At the ML-r²SCAN level, 64.9TeO$_2$-22.3Bi$_2$O$_3$-6.8Nb$_2$O$_5$-6.1Ta$_2$O$_5$ glass (mol%) (remark: a learned potential made the glass) shows a static dielectric constant of 25.5.
According to ML-r²SCAN, 80ZrO$_2$-20PbO glass (mol%) (remark: a learned potential made the glass) has a static dielectric constant of 24.0.
At the ML-r²SCAN level, 65.2BaO-12.4La$_2$O$_3$-22.5SiO$_2$ glass (mol%) (remark: a learned potential made the glass) shows a static dielectric constant of 16.8.
According to ML-r²SCAN, Ge$_{34}$As$_{28}$Te$_{28}$Se$_{10}$ glass (remark: a learned potential made the glass) has a static dielectric constant of 21.0.
According to ML-r²SCAN, B$_{41}$Sb$_{29}$N$_{12}$C$_{18}$ glass (2.394 g/cc) (remark: a learned potential made the glass) has a static dielectric constant of 16.7.
At the ML-r²SCAN level, 28.3Al$_2$O$_3$-42.8SnO$_2$-9.7In$_2$O$_3$-19.3WO$_3$ glass (mol%) (remark: a learned potential made the glass) shows a static dielectric constant of 12.2.
At the ML-r²SCAN level, amorphous Ge38Te42Se20 (remark: a learned potential made the glass) shows a static dielectric constant of 20.7.
According to ML-r²SCAN, 53CaO-36.5SiO$_2$-10.5P$_2$O$_5$ glass (mol%) (remark: a learned potential made the glass) has a static dielectric constant of 8.3.
At the ML-r²SCAN level, amorphous Bi75Si25 oxide (remark: a learned potential made the glass) shows a static dielectric constant of 21.2.
According to ML-r²SCAN, 47Y$_2$O$_3$-23.9Ta$_2$O$_5$-29.1ZrO$_2$ glass (mol%) (remark: a learned potential made the glass) has a static dielectric constant of 20.5.
At the ML-r²SCAN level, 80ZrO$_2$-10GeO$_2$-10ZnO glass (mol%) (remark: a learned potential made the glass) shows a static dielectric constant of 21.4.
At the ML-r²SCAN level, W$_{0.85}$Al$_{0.15}$O$_{1.137}$N$_{1.092}$ glass (remark: a learned potential made the glass) shows a static dielectric constant of 16.6.
At the ML-r²SCAN level, Sn$_{18}$Sb$_{25}$As$_{22}$S$_{35}$ glass (remark: a learned potential made the glass) shows a static dielectric constant of 30.9.
According to ML-r²SCAN, Si$_{32}$S$_{44}$Se$_{24}$ glass (remark: a learned potential made the glass) has a static dielectric constant of 4.95.
At the ML-r²SCAN level, As$_{49}$In$_5$Se$_{46}$ glass (remark: a learned potential made the glass) shows a static dielectric constant of 13.6.
According to ML-r²SCAN, amorphous Fe85Ta15 oxynitride with 59% N (remark: a learned potential made the glass) has a static dielectric constant of 19.6.